Output of a DFT surrogate for materials that may not exist

Calculations on Ba₅Ga (space group P4/mmm) with ML-r2SCAN meta-GGA yield an elastic constant (C12) of 5 GPa.
Calculations on Mg₃₀Zn₈ZrO₄₀ (space group P3) with ML-r2SCAN meta-GGA yield an elastic constant (C12) of 98 GPa.
With ML-r2SCAN+rVV10, we obtain for MnTeO2 (space group P2/m) an elastic constant (C12) of 50 GPa.
With ML-r2SCAN meta-GGA, we obtain for Ti₇WCu₈P₁₂ (space group Pm) an elastic constant (C12) of 90 GPa.
With ML-r2SCAN meta-GGA, we obtain for LaNb₂Mg₄ (space group P4₂/mnm) an elastic constant (C12) of 50 GPa.
With ML-r2SCAN meta-GGA, we obtain for Hf6ZnGa (space group Pm-3) an elastic constant (C12) of 57 GPa.
With ML-r2SCAN meta-GGA, we obtain for Li₂Sr₃V₂O₇Cl₄ (space group C2/m) an elastic constant (C12) of 34 GPa.
Calculations on Y₃Cr₂Cu₆Rh (space group Pbam) with ML-r2SCAN meta-GGA yield an elastic constant (C12) of 75 GPa.
Calculations on W₃Mn₃O₈ (space group C2/m) with ML-r2SCAN+U yield an elastic constant (C12) of 128 GPa.
Calculations on ReMn₄Al₃ (space group P4/mmm) with ML-r2SCAN meta-GGA yield an elastic constant (C12) of 76 GPa.
With ML-r2SCAN meta-GGA, we obtain for W2Tc5Ge2 (space group I4/mmm) an elastic constant (C12) of 200 GPa.
Calculations on Ho₂Ir₃Ge₅ (space group C2/c) with ML-r2SCAN meta-GGA yield an elastic constant (C12) of 114 GPa.